| Compound | Symmetry | Case | Theory | Remark | Result |
|---|---|---|---|---|---|
| TiS3(001)/La2Hf2O7(110) junction | - | - | ML-r2SCAN+rVV10 with HSE06 band edges | - | valence band discontinuity ΔEv (positive if higher in TiS3) 0.71 eV |
| trigonal BeCaHSb | P3m1 | - | ML-r2SCAN | - | hole effective mass mp* 0.37 m_e |
| tetragonal AgGaSe4Zn2 | I-42m | N on the Se site (N_Se) | ML-DD-RSH-CAM | further charges may be stable | acceptor ionization energy (1−/0) 0.44 eV |
| ScSi(111) on top of PbI2(0001) | - | - | ML-r2SCAN+rVV10 | this method failed a lab check | interfacial work of separation 0.34 J/m^2 |
| Co53Zr47 metallic glass | - | - | ML-r2SCAN | a learned potential made the glass | formation energy -0.09 eV atom⁻¹ |
| a-(HfO2)0.414(BaO)0.402(Al2O3)0.124(Lu2O3)0.059 | - | - | ML-r2SCAN+rVV10 | a learned potential made the glass | Young's modulus of elasticity 78 GPa |
| Pt(001) on a Li2SiO3(100) substrate | - | - | ML-r2SCAN+rVV10 with HSE06 band edges | - | n-SBH 3.98 eV |
| triclinic Be2HfO6V | P1 | - | ML-r2SCAN+U | - | hole effective mass mp* 8.3 m_e |
| BaSr3Zn2Cd6Bi4 | P312 | (0001) surface | an ML model of the study of adsorption in HSE06+D4 (starting from r2SCAN+rVV10's structures) | - | adsorption energy of sulfur from HSE06 with the D4 dispersion correction -1.33 eV |
| orthorhombic Al4Ir3 | Pnma | - | ML-r2SCAN | - | plasma energy ħω_p 3.62 eV |
| RbCl(100)/ZrSiO4(100) junction | - | - | ML-r2SCAN+rVV10 with HSE06 band edges | - | valence band discontinuity ΔEv (positive if higher in RbCl) 0.45 eV |
| a-Ge37Sb34Se29 | - | - | ML-HSE06 | a learned potential made the glass | predicted bandgap energy with band tails omitted 1.35 eV |
| tetragonal As2LaRh2(112) surface | P4/nmm | - | an ML model of the study of adsorption in HSE06+D4 (starting from r2SCAN's structures) | - | HCOO adsorption energy (HSE06+D4) -2.42 eV |
| rhombohedral S8Sr3V2(0001) surface | R-3m | - | ML-r2SCAN | - | surface formation energy 0.36 J/m^2 |
| orthorhombic beryllium diphosphide | Pna2_1 | P vacancy (V_P) | ML-HSE06 | further charges may be stable | acceptor ionization energy (1−/0) 1.45 eV |
| tetragonal Ag2Pd6SnYb3 | P4_2/mnm | - | ML-r2SCAN | - | plasma energy ħω_p 2.78 eV |